Estimated by a model fitted to DFT

{"formula": "molybdenite (MoS2)", "sg": "P63/mmc", "case": "Cu_Mo-Li_i complex", "xc": "surrogate HSE06", "energy gain upon Cu_Mo(-1) + Li_i(+1) → Cu_Mo–Li_i(0) [eV]": 0.69}
{"formula": "zinc-blende SiGe", "case": "one N atom in an interstitial position in the first coordination shell of C occupying one Ge site, an ordered alloy", "xc": "estimated HSE06", "binding energy (positive if they attract) (Fermi level at the conduction band's bottom) [eV]": 0.89}
{"formula": "diamond cubic Si", "case": "Pd occupying one Si site in the first coordination shell of Pd at a site normally held by Si", "xc": "ML-predicted HSE06", "binding energy associated with Pd_Si(0) + Pd_Si(0) → Pd_Si–Pd_Si(0) [eV]": 1.27}
{"formula": "m-HfO2", "case": "Cu on Hf's site next to F on O's site", "xc": "surrogate HSE06", "complex binding energy with E_F at the conduction band's bottom [eV]": 1.22}
{"formula": "3C-SiC", "case": "Au substituting for C next to an extra, interstitial Na atom", "xc": "ML-HSE06", "fixed-charge binding energy (q = +1) [eV]": 0.65}
{"formula": "α-Al2O3", "case": "one K atom in an interstitial position immediately neighbouring C occupying one Al site", "xc": "ML-HSE06", "binding energy with pair and constituents neutral [eV]": 4.59}
{"formula": "2H-WSe2", "case": "Mo substituting for W and one As atom in place of a host W atom side by side", "xc": "ML-estimated HSE06", "reaction energy gain for As_W(0) + Mo_W(0) → As_W–Mo_W(0) [eV]": -0.12}
{"formula": "low quartz (silicon dioxide)", "case": "vanadium in an interstitial position paired with a fluorine-for-oxygen substitution", "xc": "ML-HSE06", "binding energy Eb (> 0 is attractive) for neutral pair from neutral constituents [eV]": 3.01}
{"formula": "InGaZnO4", "sg": "P2/m", "case": "Ba_Zn-N_i complex, an ordered alloy", "xc": "surrogate HSE06", "fixed-charge binding energy (q = -1) [eV]": 0.25}
{"formula": "zinc-blende BN", "case": "nearest-neighbour configuration of an extra Cr atom between lattice sites and a single N vacancy", "xc": "surrogate HSE06", "neutral-state association energy [eV]": 5.02}
{"formula": "HfSiO4", "sg": "I41/amd", "case": "single N atom replacing O in the first coordination shell of the Sb-on-Si substitution", "xc": "ML-predicted HSE06", "binding energy for N_O(-1) + Sb_Si(-1) → N_O–Sb_Si(-2) [eV]": -0.14}
{"formula": "wurtzite GaN", "case": "1NN complex of an extra Ni atom between lattice sites with the F interstitial", "xc": "ML-predicted HSE06", "reaction energy gain for F_i(-1) + Ni_i(0) → F_i–Ni_i(-1) [eV]": 0.43}